Rh2AuSb in I4/mmm by ML-r²SCAN => average interband ε₂ between 800 and 2500 nm 19.4
AlAu5Zn2 in I4/mmm by ML-r²SCAN => average interband ε₂ between 800 and 2500 nm 28.4
orthorhombic YAg<sub>2</sub>Pd<sub>4</sub> in Cmmm by ML-r²SCAN => average interband ε₂ between 800 and 2500 nm 32.5
tetragonal Hf<sub>2</sub>NbZn in P4/mmm by ML-r²SCAN => average interband ε₂ between 800 and 2500 nm 33.6
trigonal Ca<sub>4</sub>In<sub>16</sub>Sn<sub>4</sub>Pd<sub>2</sub>Rh in P3m1 by ML-r²SCAN => average interband ε₂ between 800 and 2500 nm 62.1
orthorhombic Mg<sub>6</sub>Sc<sub>3</sub>Zn<sub>9</sub>Ge<sub>4</sub>Rh<sub>6</sub> in Amm2 by ML-r²SCAN => average interband ε₂ between 800 and 2500 nm 43.0
orthorhombic CaTi<sub>11</sub>NiC<sub>2</sub>N<sub>8</sub> in Cmcm by ML-r²SCAN => average interband ε₂ between 800 and 2500 nm 40.3
orthorhombic Mg<sub>15</sub>Al<sub>12</sub>Zn<sub>2</sub>Ag in Amm2 by ML-r²SCAN => average interband ε₂ between 800 and 2500 nm 85.6
CaCo5Ga2 in Immm by ML-r²SCAN => average interband ε₂ between 800 and 2500 nm 42.4
monoclinic YNd<sub>11</sub>Au in C2/m by ML-r²SCAN => average interband ε₂ between 800 and 2500 nm 48.9
cubic Eu<sub>2</sub>CaNbO<sub>6</sub> in Fm-3m by ML-r²SCAN => average interband ε₂ between 800 and 2500 nm 2.6
AlNiPd2 in R-3c by ML-r²SCAN => average interband ε₂ between 800 and 2500 nm 42.5